Machine-learning estimates, not calculations

We ran ML-estimated r2SCAN+rVV10 on P4/mmm CuAu(110) on Im-3m Cr(100) and found that its work of separation (WoS) is 2.99 J/m^2.

When TmIn₃(100) (Pm3̄m)/Ag(111) (Fm3̄m) is calculated with ML-estimated r2SCAN+rVV10, the work of separation (WoS) is 1.89 J/m^2.

When Fm-3m TbAs(100) on I4/mmm TiAl3(112) is calculated with ML-estimated r2SCAN+rVV10, the work of separation (WoS) is 1.58 J/m^2.

When Ir(111) in contact with BaWO₄(101) is calculated with ML-estimated r2SCAN+rVV10 (remark: this method failed a lab check: a work of adhesion's change between two substrates), the interfacial cleavage energy is 0.63 J/m^2.